Learned estimates of DFT results for materials that may not exist (not simulated directly).

Q: What does ML-DFT-r2SCAN give for Pd$_{24}$Sc$_{4}$Y$_{7}$Sr (C2/m)?
A: The interband imaginary permittivity ε″ at 5 eV is 7.73.

Q: What does ML-DFT-r2SCAN give for Mn$_{3}$Zr$_{5}$ (P4/mmm)?
A: The interband imaginary permittivity ε″ at 5 eV is 8.7.

Task: estimate the ML-DFT-r2SCAN result for ZnAg$_{3}$Ba$_{3}$ (Cmcm).
Answer: interband imaginary permittivity ε″ at 5 eV 3.36

Q: What does ML-DFT-r2SCAN give for AlAu$_{2}$Mg$_{8}$ (Imm2)?
A: The interband imaginary permittivity ε″ at 5 eV is 1.85.

Q: What does ML-DFT-r2SCAN give for ordered CaIn$_{0.75}$Ga$_{0.25}$ (P$\bar{1}$)?
A: The interband imaginary permittivity ε″ at 5 eV is 4.82.

Q: What does ML-r²SCAN+rVV10 give for Hf$_{2}$Ba$_{2}$Sb$_{2}$F (I4/mmm)?
A: The interband imaginary permittivity ε″ at 5 eV is 7.01.

Task: estimate the ML-DFT-r2SCAN result for RuNb$_{3}$Cu$_{2}$ (P6/mmm).
Answer: interband imaginary permittivity ε″ at 5 eV 11.9

Task: estimate the ML-DFT-r2SCAN result for V6MnNi (Pm-3).
Answer: interband imaginary permittivity ε″ at 5 eV 9.9

Task: estimate the ML-DFT-r2SCAN result for RhIn$_{2}$Sc$_{2}$Sr$_{2}$Na (C2).
Answer: interband imaginary permittivity ε″ at 5 eV 4.74

Q: What does ML-DFT-r2SCAN give for Sn$_{3}$ZnPt$_{4}$Ba$_{2}$ (P$\bar{4}$m2)?
A: The interband imaginary permittivity ε″ at 5 eV is 6.03.

Task: estimate the ML-DFT-r2SCAN result for La$_{2}$B$_{6}$Si (Fm$\bar{3}$m).
Answer: interband imaginary permittivity ε″ at 5 eV 8.6

Q: What does ML-DFT-r2SCAN give for Pd6CuZn (P4/mmm)?
A: The interband imaginary permittivity ε″ at 5 eV is 5.23.

Q: What does ML-DFT-r2SCAN give for PtNi$_{2}$Ca$_{5}$ (I4/mcm)?
A: The interband imaginary permittivity ε″ at 5 eV is 3.50.

Task: estimate the ML-DFT-r2SCAN result for SrHfSb (P$\bar{6}$m2).
Answer: interband imaginary permittivity ε″ at 5 eV 8.19

Q: What does ML-r²SCAN+rVV10 give for Ru2Th6Ba2Se3S3 (C2/m)?
A: The interband imaginary permittivity ε″ at 5 eV is 7.27.

Q: What does ML-DFT-r2SCAN give for WTaN$_{2}$ (C2/m)?
A: The interband imaginary permittivity ε″ at 5 eV is 8.42.

Task: estimate the ML-r²SCAN+rVV10 result for SbBiSe (I4/mmm).
Answer: interband imaginary permittivity ε″ at 5 eV 4.46

Q: What does ML-r²SCAN+rVV10 give for NdYSr$_{2}$Se$_{4}$ (P2/m)?
A: The interband imaginary permittivity ε″ at 5 eV is 5.86.

Task: estimate the ML-DFT-r2SCAN result for CoAg$_{6}$Si (Amm2).
Answer: interband imaginary permittivity ε″ at 5 eV 4.84

Task: estimate the ML-DFT-r2SCAN result for Ga$_{7}$Al$_{2}$MnLa$_{4}$Sr$_{2}$ (P$\bar{4}$3m).
Answer: interband imaginary permittivity ε″ at 5 eV 6.55

Task: estimate the ML-r²SCAN+rVV10 result for BiInS2 (C2/m).
Answer: interband imaginary permittivity ε″ at 5 eV 8.8

Q: What does ML-DFT-r2SCAN give for Sr4Zr3NbMo4Ir8 (I-4m2)?
A: The interband imaginary permittivity ε″ at 5 eV is 11.3.

Task: estimate the ML-DFT-r2SCAN result for InIr$_{3}$ (P6$_{3}$/mmc).
Answer: interband imaginary permittivity ε″ at 5 eV 8.6

Task: estimate the ML-DFT-r2SCAN result for Sr2Ir2Ga (C2/c).
Answer: interband imaginary permittivity ε″ at 5 eV 5.55

Task: estimate the ML-DFT-r2SCAN result for Rh6SnP (P4/mmm).
Answer: interband imaginary permittivity ε″ at 5 eV 7.27

Q: What does ML-DFT-r2SCAN give for MgLa$_{2}$Te$_{4}$P$_{3}$ (P$\bar{4}$m2)?
A: The interband imaginary permittivity ε″ at 5 eV is 9.6.

Task: estimate the ML-DFT-r2SCAN result for PtAu2 (P21).
Answer: interband imaginary permittivity ε″ at 5 eV 5.61

Q: What does ML-DFT-r2SCAN give for Pt$_{2}$V$_{2}$Mg (P4/mbm)?
A: The interband imaginary permittivity ε″ at 5 eV is 9.2.

Task: estimate the ML-DFT-r2SCAN result for La2Mg4NiAu (Amm2).
Answer: interband imaginary permittivity ε″ at 5 eV 4.73

Q: What does ML-DFT-r2SCAN give for Sn$_{3}$Sc$_{4}$ (I$\bar{4}$3d)?
A: The interband imaginary permittivity ε″ at 5 eV is 9.1.

Task: estimate the ML-r²SCAN+rVV10 result for TiHTe (P$\bar{1}$).
Answer: interband imaginary permittivity ε″ at 5 eV 8.15

Task: estimate the ML-DFT-r2SCAN result for AgNiHfMg (F$\bar{4}$3m).
Answer: interband imaginary permittivity ε″ at 5 eV 6.92